crystal  space group  functional  remark  result
NiSbTe4  P21/c  ML-DFT-HSE06  -  predicted band gap 0.0 eV
strontium (111) bonded to calcium oxide (110) (rock salt type)  -  ML-r2SCAN+rVV10  this method failed a lab check  work of separation 1.3 J/m²